According to ML-r²SCAN+rVV10 with HSE06 band edges, tetragonal CoPt(101)/orthorhombic Mg2PN3(100) (remark: this method failed a lab check) has an electron barrier height of 3.4 eV.
According to ML-r²SCAN+rVV10 with HSE06 band edges, orthorhombic ZrSi2(010)/trigonal Ge2Sb2Te5(0001) (remark: this method failed a lab check) has an electron barrier height of -0.1 eV.
According to ML-r²SCAN+rVV10 with HSE06 band edges, hexagonal ZrNi3(10-10)/rhombohedral GaGeTe(0001) (remark: this method failed a lab check) has an electron barrier height of 0.5 eV.
According to ML-r²SCAN+rVV10 with HSE06 band edges, monoclinic Ta2Se3(10-1)/tetragonal Ca4P2O(101) (remark: this method failed a lab check) has an electron barrier height of 1.6 eV.
At the ML-r²SCAN+rVV10 with HSE06 band edges level, trigonal PdTe2(0001)/orthorhombic InPO4(112) (remark: this method failed a lab check) shows an electron barrier height of 1.4 eV.
At the ML-r²SCAN+rVV10 with HSE06 band edges level, Cmcm Fe3Al2Si4(001) on Fm-3m LiCl(100) (remark: this method failed a lab check) shows an electron barrier height of 3.0 eV.
According to ML-r²SCAN+rVV10 with HSE06 band edges, cubic Li(110)/InSe(0001) [P63/mmc] (remark: this method failed a lab check) has an electron barrier height of 0.4 eV.
At the ML-r²SCAN+rVV10 with HSE06 band edges level, hexagonal LaZn5(10-10)/orthorhombic BaTiO3(100) (remark: this method failed a lab check) shows an electron barrier height of 0.2 eV.